A fitted model's guesses for materials that may not exist (not first-principles results).

With ML-r²SCAN, we obtain for Hf2NaN3 (#164) an estimated band gap of 2.3 eV. Calculations on NH4NaRb2S2O8 (#2) with ML-r²SCAN yield an estimated band gap of 5.8 eV.